Machine-learning estimates, not calculations

## θ-aluminum(III) oxide, gallium–potassium complex (Ga_{O}–K_{Al})
surrogate HSE06 hybrid DFT results
remark: shallow levels aren't counted
transition level above valence band (+3/+1): 2.1 eV

## wurtzite AlN [P63mc], Sn on Al's site next to Ti on Al's site
ML-predicted HSE06 hybrid DFT results
binding energy (positive if they attract) (Sn_Al(+1) + Ti_Al(+1) → Sn_Al–Ti_Al(+2)): -0.53 eV

## wurtzite zinc monoxide, oxygen–chromium complex (O_{Zn}–Crᵢ)
surrogate HSE06 hybrid DFT results
binding energy (positive if they attract) (O_Zn(0) + Cr_i(+1) → O_Zn–Cr_i(+1)): 3.32 eV

## 2H-moly disulfide [No. 194], gallium–cobalt complex (Ga_{Mo}–Coᵢ)
ML-estimated HSE06 hybrid DFT results
binding energy (positive if they attract) (between neutral defects): 1.82 eV

## bixbyite diindium trioxide, phosphorus–lithium complex (P_{In}–Liᵢ)
ML-HSE06 hybrid DFT results
remark: shallow levels aren't counted
transition level above valence band (+3/+1): 2.18 eV

## zincblende gallium monophosphide [No. 216], arsenic–vacancy complex (As_{P}–V_{P})
surrogate HSE06 hybrid DFT results
binding energy (positive if they attract) (between neutral defects): 0.26 eV

## boron nitride [No. 194], interstitial platinum (Ptᵢ) diffusion, hexagonal, charge state +1
surrogate HSE06 hybrid DFT results
migration barrier: 0.38 eV

## rutile tin(IV) oxide, boron–manganese complex (B_{Sn}–Mnᵢ)
ML-HSE06 hybrid DFT results
remark: shallow levels aren't counted
transition level below conduction band (+2/+1): 0.91 eV

## zincblende aluminium arsenide, beryllium–tungsten complex (Be_{Al}–W_{Al})
ML-HSE06 hybrid DFT results
remark: shallow levels aren't counted
transition level above valence band (+1/0): 0.9 eV

## 2H-tungsten(IV) selenide, sulfur–zinc complex (S_{Se}–Zn_{W})
ML-predicted HSE06 hybrid DFT results
binding energy (positive if they attract) (S_Se(0) + Zn_W(-2) → S_Se–Zn_W(-2)): 0.16 eV

## monoclinic zirconium(IV) oxide, tungsten–hydrogen complex (W_{Zr}–Hᵢ)
ML-estimated HSE06 hybrid DFT results
binding energy (positive if they attract) (between neutral defects): 1.61 eV

## monoclinic hafnium(IV) oxide, lithium–tantalum complex (Li_{Hf}–Ta_{Hf})
ML-predicted HSE06 hybrid DFT results
remark: shallow levels aren't counted
transition level above valence band (+1/0): 0.93 eV